| crystal | space group | case | method | work function [eV] |
|---|---|---|---|---|
| Sr6Ge2N | P2_1/c, #14 | (100) surface plane | ML-r²SCAN | 2.35 |
| N8Rh | I4/mmm, #139 | (211) surface plane | ML-r²SCAN | 4.96 |
| Hf3NbC2N2 | R-3m | (0001) surface | ML-r²SCAN | 4.27 |
| FePtMn | P4/n | (100) surface | ML-r²SCAN | 4.00 |